Neural-network predictions

Crystal & Space group & Method & TMF [K] \\
\hline
Sr3Cr5Cd2F28 & P-1 & ML-r2SCAN+U & 19.7 \\